Within ML-r²SCAN+D3, GaAsSe glass (atomic ratio Ga:As:Se = 19:34:47) (remark: a learned potential made the glass) is found to have a ΔE_form of -0.24 eV per atom. Within ML-r²SCAN+D3, GaGeTe glass (atomic ratio Ga:Ge:Te = 7:41:52) (remark: a learned potential made the glass) is found to have a ΔE_form of 0.01 eV per atom. SbTeS glass (atomic ratio Sb:Te:S = 23:10:67) was studied in ML-r²SCAN+D3 (remark: a learned potential made the glass), where its ΔE_form equals -0.05 eV per atom. Al22Si10.6Ti2.7Sr2.7O62.1 glass was studied in ML-r2SCAN (remark: a learned potential made the glass), where its ΔE_form equals -3.09 eV per atom.